Values estimated by a neural network for possibly hypothetical materials

Calculations on C-terminated W$_2$C(110) covered by Ag(111) with ML-r²SCAN+rVV10 (remark: this method failed a lab check) yield a separation work of 2.0 J/m^2.
Calculations on Cu(111) on B-ended MgB2(10−14) (aluminium diboride structure) with ML-r²SCAN+rVV10 (remark: this method failed a lab check) yield a separation work of 2.5 J/m^2.
Calculations on Zn(0001) on C(110) (diamond structure) with ML-r²SCAN+rVV10 (remark: this method failed a lab check) yield a separation work of 2.4 J/m^2.
With ML-r²SCAN+rVV10, we obtain for NaCl(110) covered by Ir(111) (remark: this method failed a lab check) a separation work of 0.6 J/m^2.
With ML-r²SCAN+rVV10, we obtain for NbN(001) covered by Bi(0001) (remark: this method failed a lab check) a separation work of 0.8 J/m^2.
With ML-r²SCAN+rVV10, we obtain for HfGeO$_4$(001) covered by Bi(0001) (remark: this method failed a lab check) a separation work of 0.3 J/m^2.
Calculations on Sb(0001) on Hf-ended HfB2(0001) (aluminium diboride structure) with ML-r²SCAN+rVV10 (remark: this method failed a lab check) yield a separation work of 2.0 J/m^2.
With ML-r²SCAN+rVV10, we obtain for Co(0001) on Ta-ended TaB2(0001) (aluminium diboride structure) (remark: this method failed a lab check) a separation work of 5.4 J/m^2.
Calculations on Co(0001) on MoC(10−10) (tungsten carbide structure) with ML-r²SCAN+rVV10 (remark: this method failed a lab check) yield a separation work of 4.8 J/m^2.
Calculations on Tl(0001) on WO2(100) (tugarinovite structure) with ML-r²SCAN+rVV10 (remark: this method failed a lab check) yield a separation work of 0.9 J/m^2.
With ML-r²SCAN+rVV10, we obtain for OsO$_2$(110) covered by La(111) (remark: this method failed a lab check) a separation work of 4.6 J/m^2.
Calculations on ReB$_2$(10$\bar{1}$0) covered by Ni(111) with ML-r²SCAN+rVV10 (remark: this method failed a lab check) yield a separation work of 4.9 J/m^2.
Calculations on N-terminated Ta$_2$N(11$\bar{2}$1) covered by Pt(111) with ML-r²SCAN+rVV10 (remark: this method failed a lab check) yield a separation work of 3.2 J/m^2.
With ML-r²SCAN+rVV10, we obtain for NbSi$_2$(0001) covered by Ir(111) (remark: this method failed a lab check) a separation work of 5.4 J/m^2.
Calculations on LaScO$_3$(010) covered by Sn(100) with ML-r²SCAN+rVV10 (remark: this method failed a lab check) yield a separation work of 1.0 J/m^2.
With ML-r²SCAN+rVV10, we obtain for Li$_2$O(111) covered by La(111) (remark: this method failed a lab check) a separation work of 0.6 J/m^2.
With ML-r²SCAN+rVV10, we obtain for PbF$_2$(110) covered by CuAu(101) (remark: this method failed a lab check) a separation work of 0.5 J/m^2.
With ML-r²SCAN+rVV10, we obtain for LaInO$_3$(001) covered by Co(0001) (remark: this method failed a lab check) a separation work of 1.8 J/m^2.
Calculations on SrSnO$_3$(001) covered by Ru(0001) with ML-r²SCAN+rVV10 (remark: this method failed a lab check) yield a separation work of 2.2 J/m^2.
With ML-r²SCAN+rVV10, we obtain for Y$_2$O$_3$(110) covered by Os(0001) (remark: this method failed a lab check) a separation work of 1.5 J/m^2.
With ML-r²SCAN+rVV10, we obtain for Si-terminated W$_5$Si$_3$(110) covered by Ru(0001) (remark: this method failed a lab check) a separation work of 4.4 J/m^2.
With ML-r²SCAN+rVV10, we obtain for CoSi(001) covered by Co(0001) (remark: this method failed a lab check) a separation work of 3.9 J/m^2.
With ML-r²SCAN+rVV10, we obtain for Fe(110) on TaSi2(10−11) (C40 structure) (remark: this method failed a lab check) a separation work of 4.0 J/m^2.
With ML-r²SCAN+rVV10, we obtain for LiYF$_4$(101) covered by Mo(110) (remark: this method failed a lab check) a separation work of 0.6 J/m^2.